Surrogate-model predictions

I4/mmm VNi3(001) on Fm-3m SnTe(100) / surrogate r2SCAN+rVV10 (remark: this method failed a lab check: work of separation) / work per unit area to separate the interface into two free surfaces 2.39 J/m2
BaSiN₂(010) with a Pd(110) overlayer / surrogate r2SCAN+rVV10 (remark: this method failed a lab check: work of separation) / work per unit area to separate the interface into two free surfaces 1.21 J/m2
ZnSe(110) with a MgAs₄(100) overlayer / surrogate r2SCAN+rVV10 / work per unit area to separate the interface into two free surfaces 0.54 J/m2
LaBi(100) with a VNi₃(101) overlayer / surrogate r2SCAN+rVV10 / work per unit area to separate the interface into two free surfaces 2.5 J/m2
P63/mmc NiSb(10-11) on Im-3m Na(111) / surrogate r2SCAN+rVV10 / work per unit area to separate the interface into two free surfaces 1.35 J/m2
Al(111) with an YH₂(111) overlayer / surrogate r2SCAN+rVV10 / work per unit area to separate the interface into two free surfaces 1.53 J/m2
TlSbTe₂(0001) with an AlF₃(112̄0) overlayer / surrogate r2SCAN+rVV10 / work per unit area to separate the interface into two free surfaces 0.25 J/m2
AlTi₄N₃(0001) with a LaZn₅(0001) overlayer / surrogate r2SCAN+rVV10 / work per unit area to separate the interface into two free surfaces 3.88 J/m2
BaGeF₆(101̄0) with a BaSiF₆(101̄0) overlayer / surrogate r2SCAN+rVV10 / work per unit area to separate the interface into two free surfaces 0.96 J/m2
InTe(110) with a PtCoO₂(0001) overlayer / surrogate r2SCAN+rVV10 / work per unit area to separate the interface into two free surfaces 3.17 J/m2
Tm(101̄0) with a Gd₂BiO₂(101) overlayer / surrogate r2SCAN+rVV10 / work per unit area to separate the interface into two free surfaces 2.5 J/m2
Cmc21 MoP2(010) on P6/mmm SrAg5(10-10) / surrogate r2SCAN+rVV10 / work per unit area to separate the interface into two free surfaces 1.69 J/m2
PbClF(001) with a SmRh(110) overlayer / surrogate r2SCAN+rVV10 (remark: this method failed a lab check: work of separation) / work per unit area to separate the interface into two free surfaces 0.92 J/m2
Al(111) with a LaSn₃(100) overlayer / surrogate r2SCAN+rVV10 / work per unit area to separate the interface into two free surfaces 1.49 J/m2
Hf₂Te(001) with an As(0001) overlayer / surrogate r2SCAN+rVV10 / work per unit area to separate the interface into two free surfaces 0.74 J/m2
P63/mmc Pt2B(0001) on P63/mmc Ru(0001) / surrogate r2SCAN+rVV10 / work per unit area to separate the interface into two free surfaces 4.42 J/m2
Pnma SrNbO3(100) on Fm-3m NaBr(110) / surrogate r2SCAN+rVV10 (remark: this method failed a lab check: work of separation) / work per unit area to separate the interface into two free surfaces 1.06 J/m2
VNi₃(101) with a Fe₃Al₂Si₄(021) overlayer / surrogate r2SCAN+rVV10 / work per unit area to separate the interface into two free surfaces 4.78 J/m2
NiSb(101̄0) with a Nb₃Te₄(101̄0) overlayer / surrogate r2SCAN+rVV10 / work per unit area to separate the interface into two free surfaces 0.98 J/m2
F-43m AlSb(110) on Pm-3m CsBr(100) / surrogate r2SCAN+rVV10 / work per unit area to separate the interface into two free surfaces 0.55 J/m2
P4/mbm Hf3Ge2(111) on I41/amd YSi2(001) / surrogate r2SCAN+rVV10 / work per unit area to separate the interface into two free surfaces 2.94 J/m2
Ta(110) with an Ir(111) overlayer / surrogate r2SCAN+rVV10 / work per unit area to separate the interface into two free surfaces 6.35 J/m2
Mo₂GaC(101̄0) with a TaAs(101) overlayer / surrogate r2SCAN+rVV10 / work per unit area to separate the interface into two free surfaces 2.27 J/m2
RuAl(110) on Ti-ended PbTiO3(100) (tetragonal perovskite structure) / surrogate r2SCAN+rVV10 (remark: this method failed a lab check: a work of adhesion's change between two substrates) / reversible work per unit area to separate the interface into two free surfaces 1.88 J/m2
K₂PtCl₆(100) with a Pt₃Si(111̄) overlayer / surrogate r2SCAN+rVV10 (remark: this method failed a lab check: work of separation) / work per unit area to separate the interface into two free surfaces 0.51 J/m2
AgCuS(110) with a Pt(100) overlayer / surrogate r2SCAN+rVV10 (remark: this method failed a lab check: work of separation) / work per unit area to separate the interface into two free surfaces 2.41 J/m2
TbHg(100) with a Nb₃Si₂(111) overlayer / surrogate r2SCAN+rVV10 / work per unit area to separate the interface into two free surfaces 3.08 J/m2
Rb₂P₃(111) with a ZrNi₃(101̄0) overlayer / surrogate r2SCAN+rVV10 (remark: this method failed a lab check: work of separation) / work per unit area to separate the interface into two free surfaces 2.02 J/m2
LaCuO₃(112̄0) with a tetragonal YSi₂(001) overlayer / surrogate r2SCAN+rVV10 / work per unit area to separate the interface into two free surfaces 3.75 J/m2
body-centered cubic W(110) with a CrB(111) overlayer / surrogate r2SCAN+rVV10 / work per unit area to separate the interface into two free surfaces 5.39 J/m2
ThIr₅(112̄1) with a TmTl(111) overlayer / surrogate r2SCAN+rVV10 / work per unit area to separate the interface into two free surfaces 3.57 J/m2
Co(0001)–Ti₂N(110) interface / surrogate r2SCAN+rVV10 (remark: this method has passed no lab check, and failed one on pairs that react) / reversible work per unit area to separate the interface into two free surfaces 3.61 J/m2